Estimates for ideal, clean interfaces

When hexagonal GaN(11$\bar{2}$0) with an orthorhombic SnWO$_4$(010) overlayer is calculated with ML-r2SCAN+rVV10, the work of separation W$_{sep}$ is 0.85 J m-2.

When trigonal TiTe$_2$(0001) with an orthorhombic HfSi(001) overlayer is calculated with ML-r2SCAN+rVV10, the work of separation W$_{sep}$ is 1.15 J m-2.

When cubic CdS(100) with a cation-ordered rock-salt Li$_3$NbO$_4$(100) overlayer is calculated with ML-r2SCAN+rVV10, the work of separation W$_{sep}$ is 0.57 J m-2.

We ran ML-r2SCAN+rVV10 on face-centered cubic Pd(111) with an orthorhombic YGe(111) overlayer and found that its work of separation W$_{sep}$ is 3.51 J m-2.

We ran ML-r2SCAN+rVV10 on B32 LiGa(110) with a NaCl-type ThP(100) overlayer and found that its work of separation W$_{sep}$ is 1.18 J m-2.

When Pm-3m NiAl(110) on R-3m Sr2NI(10-14) is calculated with ML-r2SCAN+rVV10 (remark: this method failed a lab check: work of separation), the work of separation W$_{sep}$ is 1.13 J m-2.

When hexagonal VP(10$\bar{1}$0) with a tetragonal ZrSiS(001) overlayer is calculated with ML-r2SCAN+rVV10, the work of separation W$_{sep}$ is 0.36 J m-2.

We ran ML-r2SCAN+rVV10 on P4/mmm PdHg(110) on Pm-3m NdZn(100) and found that its work of separation W$_{sep}$ is 2.52 J m-2.

We ran ML-r2SCAN+rVV10 on cubic GaSb(110) with a body-centered cubic Ag$_3$PO$_4$(110) overlayer and found that its work of separation W$_{sep}$ is 0.96 J m-2.

We ran ML-r2SCAN+rVV10 on TiN(001)/ZrSi(210) (remark: this method has passed no lab check, and failed one on pairs that react) and found that its work of separation W$_{sep}$ is 1.72 J m-2.

We ran ML-r2SCAN+rVV10 on PbFCl-type NdSF(001) with a fcc Cu(100) overlayer (remark: this method failed a lab check: work of separation) and found that its work of separation W$_{sep}$ is 1.32 J m-2.

When distorted antiperovskite Ca$_3$AsN(100) with a ReO3-type ScF$_3$(110) overlayer is calculated with ML-r2SCAN+rVV10, the work of separation W$_{sep}$ is 0.66 J m-2.